According to ML-DD-r2SCANH with spin-orbit coupling, AlSnO(BO3) (Pnma) has an estimated electronic band gap of 4.67 eV.

At the ML-HSE level, wurtz-stannite Cu₂ZnGeTe₄ shows an estimated electronic band gap of 0.56 eV.

According to ML-GW (G0W0 from r2SCAN), trigonal HfTi₂O₆ (P3̄m1, #164) has an estimated electronic band gap of 4.17 eV.

According to ML-HSE, monoclinic Sr₂OsAs₄ (P2₁/m, #11) has an estimated electronic band gap of 0.00 eV.